# Values estimated by a neural network for real and hypothetical materials

Compound, Space group, System, Theory, Surface energy σ [J/m²]
Na4Al3Si3O12I(210), P-43n, -, ML-r²SCAN, 1.20
RuSrBeSi, Cmcm, (110) surface, ML-r²SCAN+rVV10, 1.21
WP(150), Cmcm, -, ML-r²SCAN+rVV10, 2.12
La2Y4AlCo9, I-4m2, (112) surface, ML-r²SCAN, 1.29
Mn2Ga3(131), Cmcm, -, ML-r²SCAN, 1.03
CuSi(110), Pm-3m, -, ML-r²SCAN, 0.38
K3RbMo2O8(01-11), P-3m1, -, ML-r²SCAN+rVV10, 0.39
InGa2P3(100), Cc, -, ML-r²SCAN+rVV10, 0.99
Be3GePN5(301), C2, -, ML-r²SCAN, 2.58
Y2MgFe4Pt3(310), I213, -, ML-GGA-PBEsol, 1.76
La3Po2S(10-12), P-3m1, -, ML-r²SCAN+rVV10, 0.58
MnCo2AuN(111), Amm2, -, ML-r²SCAN, 1.60
Sr2Cr3Zn(0001), R-3m, -, ML-r²SCAN, 0.61
BaHgSnO4(100), P4/nbm, -, ML-r²SCAN+rVV10, 0.83
SrMg3Zn12O16(211), I-43m, -, ML-r²SCAN, 1.25
Rb3Cu2SBr2(011), C2221, -, ML-r²SCAN+rVV10, 0.24
BaLa2Sc3Pt9, Pm-3m, (110) surface, ML-r²SCAN+rVV10, 1.27
LuCuGa2(110), Cmcm, -, ML-r²SCAN, 1.31
SrSc2Te4(001), Cmcm, -, ML-r²SCAN, 0.45
Ti6FeCo, I4/mmm, (103) surface, ML-r²SCAN, 2.13
Bi2Sn2O5(001), P-4m2, -, ML-r²SCAN+rVV10, 0.27
Mn2NiAu(213), I4/mmm, -, ML-r²SCAN, 1.66
Zr5B2Bi2(110), Cmce, -, ML-r²SCAN+rVV10, 1.34
VCo3(017), Immm, -, ML-r²SCAN, 2.73
La2AsTe3(111), P-4m2, -, ML-r²SCAN+rVV10, 0.61
GaPtAs(10-14), P63/mmc, -, ML-r²SCAN, 0.51
LaInSe3(100), P21/m, -, ML-r²SCAN+rVV10, 0.48
Ti2V4Ge3C3(100), C2/c, -, ML-r²SCAN, 2.11
MnSc2Se4(311), Fd-3m, -, ML-r²SCAN+rVV10, 0.83
TiMnRuSi(100), F-43m, -, ML-r²SCAN, 2.41
Ba5Zn2Sn(001), I4/mcm, -, ML-r²SCAN, 0.41
SrRu2As2(001), I4/mmm, -, ML-r²SCAN, 0.70